Estimated by a model fitted to DFT

formula; functional; work of separation W_sep [J m⁻²]
NbIr(100)/Ti2Se(100); surrogate r2SCAN+rVV10; 4.3